Values estimated by a neural network for known or invented materials (not calculations).

According to ML-r2SCAN+rVV10 with HSE06 band edges, Ta2O5(110) on ZnSiO3(100) has a barrier height for holes going from Ta2O5 to ZnSiO3 of 0.43 eV. At the ML-r²SCAN level, Al4SiSe8 (Ima2, no. 46) shows an enthalpy of formation of -0.84 eV/atom. According to ML-r²SCAN, the Sc2Ge3 (101) surface (Immm, no. 71) has a specific surface energy of 0.91 J/m2. According to ML-GW (G₀W₀@r2SCAN), cesium hexafluorostannate(IV) (Pmmn, no. 59) has an estimated bandgap energy of 10.26 eV. At the ML-r2SCAN+U level, RuMnF6 (P321, no. 150) shows an electron band mass of 24.2 m0. At the ML-r2SCAN+rVV10 level, amorphous 67Al2O3·33Bi2O3 (remark: a learned potential made the glass) shows a Young's modulus E of 95 GPa. According to ML-HSE06 on a learned potential's paths, O vacancy diffusion in HfSr4BaO7 (R-3c, no. 167) (ion charge: -2, path: the easiest) has a migration energy ΔE_m of 0.78 eV. At the ML-r2SCAN on a learned potential's paths level, Ca diffusing interstitially in Ca3Si4P6 (P1, no. 1) (ion charge: 2, path: the easiest) shows a migration energy ΔE_m of 0.70 eV. At the ML-r²SCAN level, a largely disordered NiPb/Al2O3 gate stack (remark: a learned potential made the glass; this method failed a lab check) shows a metal gate effective work function of 4.08 eV. At the ML-r²SCAN level, the NiBaS2 (001) surface (Cmcm, no. 63) shows an ionization energy of 3.84 eV. According to ML-HSE06+SOC, AlAs0.3125P0.5625Sb0.125/In0.0625Al0.9375As0.75P0.25 on AlAs0.3125P0.6875(001) (remark: this method failed a lab check) has a barrier height for electrons going from AlAs0.3125P0.5625Sb0.125 to In0.0625Al0.9375As0.75P0.25 of 0.11 eV. At the ML-r²SCAN level, the (010) surface of Ag8B7AlSe8S8 (P1) shows a specific surface energy of 0.25 J/m2. According to an ML model of the study of adsorption in HSE06 (starting from r2SCAN+rVV10's structures), the MgLiKS2 (104) surface (I-4m2, no. 119) has an energy of adsorption of CO from the Heyd–Scuseria–Ernzerhof (HSE06) functional of -0.25 eV. At the ML-r²SCAN level, a neutral vacant Zr site in Zr8Sc (I4/mmm, no. 139) (zirconium-rich environment) shows an E_f of 1.78 eV. According to ML-HSE06, the Bi2CaO4 (001) surface (P21/m, no. 11) (from the bulk band edges) has an ionization energy of 5.30 eV. At the ML-r²SCAN level, V3B2 on InAlAs2(110) shows an interfacial energy γ of 1.64 J/m2. According to ML-r²SCAN, non-crystalline silicon lanthanum oxynitride (La/(Si+La) = 0.05, N/(N+O) = 0.08) (remark: a learned potential made the glass) has an estimated E_gap (incl. tail states) of 3.94 eV. According to ML-r²SCAN, amorphous 49Li2O·45La2O3·6P2O5 (remark: a learned potential made the glass) has a static dielectric constant of 19.1. According to ML-r²SCAN, ZnRhLa (P-62m, no. 189) has a Drude plasma energy ħΩ_p of 3.25 eV. According to ML-r²SCAN, the (100) surface of CaHf2O5 (Cmcm) (from the bulk band edges) has an ionization energy of 6.00 eV. At the ML-r²SCAN level, GaCa2BaAs3 (P1, no. 1) shows a Tr(κ_L)/3 of the isotopically pure material at room temperature (BTE, r2SCAN functional) of 1.38 W/mK. According to ML-r²SCAN, the AlSc2N (0001) surface (P63/mmc, no. 194) has a meta-GGA (r2SCAN) adsorption energy for *O of -3.88 eV. At the ML-r²SCAN level, Ga7Cu5Ba (Imm2, no. 44) shows an enthalpy of formation of -0.15 eV/atom. According to ML-r2SCAN+rVV10, a-Ge26As38Te17Se19 (remark: a learned potential made the glass) has a Young's modulus E of 26.4 GPa.